According to an ML model of a dielectric-dependent hybrid with spin–orbit coupling, the Ba$_{0.5}$Sr$_{0.5}$Hf$_{0.5}$Sn$_{0.5}$O$_3$/Ba$_{0.5}$Pb$_{0.5}$Zr$_{0.75}$Ti$_{0.25}$O$_3$ heterojunction (substrate: SrZr$_{0.75}$Ti$_{0.25}$O$_3$(001)) (remark: this method failed a lab check) has a hole barrier from the first layer into the second of -1.18 eV.
At the ML model of a dielectric-dependent hybrid with spin–orbit coupling level, the KNb$_{0.25}$Ta$_{0.75}$O$_3$/Pb$_{0.5}$Sr$_{0.5}$TiO$_3$ heterojunction (substrate: NaSbO$_3$(001)) (remark: this method failed a lab check) shows a hole barrier from the first layer into the second of -1.42 eV.
According to an ML model of a dielectric-dependent hybrid with spin–orbit coupling, the β-Ga$_{1.5}$In$_{0.5}$O$_3$/β-AlGa$_{0.5}$In$_{0.5}$O$_3$ heterojunction (substrate: β-Al$_2$S$_3$(010)) (remark: this method failed a lab check) has a hole barrier from the first layer into the second of 0.08 eV.
According to an ML model of a dielectric-dependent hybrid with spin–orbit coupling, K0.5Ag0.5TaO3/Sr0.5Pb0.5Zr0.5Ti0.5O3 on SrZr0.25Sn0.75O3(001) (remark: this method failed a lab check) has a hole barrier from the first layer into the second of -0.71 eV.
According to an ML model of a dielectric-dependent hybrid with spin–orbit coupling, LaScO3/K0.5Ag0.5TaO3 on KTa0.75Sb0.25O3(001) (remark: this method failed a lab check) has a hole barrier from the first layer into the second of -0.20 eV.
At the ML model of a dielectric-dependent hybrid with spin–orbit coupling level, the β-Al$_{0.75}$In$_{0.5}$Ga$_{0.75}$O$_3$/β-Al$_{1.5}$In$_{0.25}$Ga$_{0.25}$O$_3$ heterojunction (substrate: β-Ga$_2$O$_3$(010)) (remark: this method failed a lab check) shows a hole barrier from the first layer into the second of 0.23 eV.
At the ML model of a dielectric-dependent hybrid with spin–orbit coupling level, the PbSn$_{0.5}$Hf$_{0.5}$O$_3$/AgTaO$_3$ heterojunction (substrate: Ba$_{0.5}$Pb$_{0.5}$TiO$_3$(001)) (remark: this method failed a lab check) shows a hole barrier from the first layer into the second of 0.08 eV.
At the ML model of a dielectric-dependent hybrid with spin–orbit coupling level, the Ag$_{0.5}$K$_{0.5}$NbO$_3$/KTaO$_3$ heterojunction (substrate: Ba$_{0.5}$Pb$_{0.5}$SnO$_3$(001)) (remark: this method failed a lab check) shows a hole barrier from the first layer into the second of 0.31 eV.
At the ML model of a dielectric-dependent hybrid with spin–orbit coupling level, SrZr0.5Hf0.5O3/SrZrO3 on KTa0.25Sb0.75O3(001) (remark: this method failed a lab check) shows a hole barrier from the first layer into the second of 0.03 eV.
According to an ML model of a dielectric-dependent hybrid with spin–orbit coupling, the PbTi$_{0.5}$Sn$_{0.5}$O$_3$/SrGeO$_3$ heterojunction (substrate: SrTiO$_3$(001)) (remark: this method failed a lab check) has a hole barrier from the first layer into the second of 0.80 eV.
According to an ML model of a dielectric-dependent hybrid with spin–orbit coupling, the β-In$_{0.5}$Al$_{0.5}$GaO$_3$/β-Ga$_{0.75}$Al$_{1.25}$O$_3$ heterojunction (substrate: β-Ga$_2$O$_3$(001)) (remark: this method failed a lab check) has a hole barrier from the first layer into the second of 0.43 eV.
According to an ML model of a dielectric-dependent hybrid with spin–orbit coupling, the Pb$_{0.5}$Sr$_{0.5}$HfO$_3$/Sr$_{0.5}$Ba$_{0.5}$ZrO$_3$ heterojunction (substrate: SrSn$_{0.5}$Ti$_{0.5}$O$_3$(001)) (remark: this method failed a lab check) has a hole barrier from the first layer into the second of 1.28 eV.
At the ML model of a dielectric-dependent hybrid with spin–orbit coupling level, the Pb$_{0.5}$Ca$_{0.5}$HfO$_3$/LaScO$_3$ heterojunction (substrate: SrZrO$_3$(001)) (remark: this method failed a lab check) shows a hole barrier from the first layer into the second of 0.95 eV.
At the ML model of a dielectric-dependent hybrid with spin–orbit coupling level, PbHfO3/NaTaO3 on SrTiO3(001) (remark: this method failed a lab check) shows a hole barrier from the first layer into the second of 1.19 eV.
At the ML model of a dielectric-dependent hybrid with spin–orbit coupling level, the CaSnO$_3$/LaLu$_{0.5}$Al$_{0.5}$O$_3$ heterojunction (substrate: BaSn$_{0.75}$Ge$_{0.25}$O$_3$(001)) (remark: this method failed a lab check) shows a hole barrier from the first layer into the second of -0.97 eV.
According to an ML model of a dielectric-dependent hybrid with spin–orbit coupling, the β-Ga$_2$O$_3$/β-AlGaO$_3$ heterojunction (substrate: β-Al$_{0.75}$In$_{0.25}$GaO$_3$(010)) (remark: this method failed a lab check) has a hole barrier from the first layer into the second of 0.00 eV.